Estimates, from a fitted model

For each compound: ML-estimated band-gap energy [eV]; ML-estimated volume per atom [Å³ per atom]; ML-estimated coefficient of thermal conductivity [W/(m K)]
NiBi₀.₂Sb₀.₈Se₃ is 0.54 22 1.00
HfTe₀.₁₁S₁.₈₉ is 1.41 23 4.27
Zn₀.₀₂Ga₀.₉₈P₀.₉₉Se₀.₀₁ is 2.27 20 41.3
Au₀.₉₉Ho₀.₀₁Se is 0.79 23 1.66
Bi₁.₂₇In₀.₇₃Se₃ is 0.78 27 0.67
GeSe₃ is 1.79 27 1.73
Sn₃Al₂CaS₁₀ is 2.32 24 0.87
Ag2Cr2Ge0.05Si0.95S6 (Cc) is 1.51 18.9 0.63